Estimates for ideal, clean interfaces

formula	functional	remark	work of separation W_sep [J/m2]
orthorhombic BaZnF4(010)/monoclinic SrBi2O4(100)	ML-estimated r2SCAN+rVV10	-	0.5
tetragonal MoO2(101)/β-WP2(010)	ML-estimated r2SCAN+rVV10	-	1.7
orthorhombic CaTiO3(100)/orthorhombic Te2SO7(010)	ML-estimated r2SCAN+rVV10	-	0.2
zinc-blende ZnTe(110)/tetragonal AgAlS2(101)	ML-estimated r2SCAN+rVV10	-	0.6
CsCl-type NdZn(111)/body-centered tetragonal In(001)	ML-estimated r2SCAN+rVV10	-	2
Pm-3m RuAl(110) on R-3m KLaTe2(10-14)	ML-estimated r2SCAN+rVV10	this method failed a lab check: work of separation	1.4
Zn(0001) on HfO2(110) (polar orthorhombic hafnia structure)	ML-estimated r2SCAN+rVV10	this method failed a lab check: a work of adhesion's change between two substrates	1
I41/a SrMoO4(001) on Fm-3m Cs2TeBr6(100)	ML-estimated r2SCAN+rVV10	-	0.2